The numbers that follow are not calculations or measurements: all are machine-learned estimates of what the specified method would give. Some random noise has been added.

Within the ML-r2SCAN approximation, the segregation energy (minimum dopant energy over interface sites minus its energy within the semiconductor) for the W/Si(111) heterointerface hosting substitutional Al on the Si site (remark: an idealized interface) takes the value about -1.0 eV.
Checked the ML-HSE06 binding energy (energy released when two neutral defects form a neutral pair) for substitutional B on the Si site next to substitutional Al on the Ge site in SiGe and got 0.25 eV.
For a vacant Si site and Ta substituting for Si on neighbouring sites in HfSiO4, the ML-HSE06 binding energy (neutral pair relative to its separate neutral parts, positive if bound) is 3.3 eV.
At the ML-HSE06 level, the defect-defect binding energy for interstitial Pd and substitutional La on the Zn site in adjacent positions in the ZnS lattice (remark: all defects neutral) is 1.29 eV.
If ML-HSE06 is used for the nearest-neighbour configuration of interstitial N and the Hf-on-Si substitution in SiGe (F-43m), the resulting binding energy (separated minus paired, all defects neutral) is 2.2 eV.
Checked the ML-r2SCAN best-site segregation energy (interface minus semiconductor interior) for substitutional Sb on the Si site located at the Si3Ge(001)/amorphous Ta0.8B0.2O2.3 boundary (remark: an idealized interface; a learned potential made the glass) and got about -0.3 eV.
The short answer is that the ML-HSE06 association energy (energy released on pairing, with all species neutral) for a complex of the Zr-on-Ge substitution and Ru occupying one Ge site at nearest-neighbour separation in germanium is 1.5 eV.
Within the ML-r2SCAN approximation, the segregation energy per atom (most stable interface position minus a position inside the semiconductor) for Mg occupying one Ge site where Sc meets Ge(110) (remark: an idealized interface) takes the value about -1.6 eV.
The ML-HSE06 value of the neutral complex binding energy for Sb at a site normally held by O in the first coordination shell of one C atom in place of a host O atom in fluorite CeO2 is about 1.6 eV.
Modelling the Te-on-Si substitution at the Si(001) face beneath a layer of MoN (rock salt) (remark: an idealized interface) with ML-r2SCAN, one finds that the minimum segregation energy (interface minus semiconductor interior, at the most favourable site) is about -2.0 eV.
The work of separation (relaxed, with the impurity staying on whichever surface gives the lower energy) for the Sn(100)/CoSi(110) (FeSi structure) junction incorporating 8.6 Mg atoms per square nanometre (remark: this method has passed no lab check, and failed one on pairs that react), according to ML-r2SCAN+rVV10, is 1.6 J/m².
The interstitial trapping energy (energy before capture minus energy after, neutral charge states throughout) obtained with ML-HSE06 for the defect in germanium made by adding an interstitial Mn atom to a single BeV defect is 3.63 eV.
The ML-r2SCAN+rVV10 data give the relaxed work of separation (impurity left on the energetically preferred surface) for an overlayer of Rh(111) on rutile-type MgF2(101) with 2/3 ML of H at the buried interface (remark: this method failed a lab check: a work of adhesion's change between two substrates) as 0.5 J/m².
Here the relaxed film-substrate work of separation for Y(0001) on Mo-ended Mo2B(001) (CuAl2 structure) with an amount of S equivalent to 1.38 ML where the two meet (remark: this method has passed no lab check, and failed one on pairs that react) is given by ML-r2SCAN+rVV10 as 1.71 J/m².
With ML-HSE06, the sequential binding energy (energy with which the preformed neutral cluster holds one further neutral interstitial) for an interstitial Na atom bound to the Ga3V complex in silicon is about 2.3 eV.
The table lists the ML-r2SCAN dopant segregation energy (positive if the dopant prefers the semiconductor interior to every interface site) for a substitutional C atom at the interface between V5Si3 and SiGe(001) (remark: an idealized interface) as about -1.7 eV.
